Estimated by a model fitted to DFT

[surrogate HSE06] ferroelectric orthorhombic HfO2, F_O-Re_Hf pair: reaction energy gain for F_O(+1) + Re_Hf(-2) → F_O–Re_Hf(-1) = 0.57 eV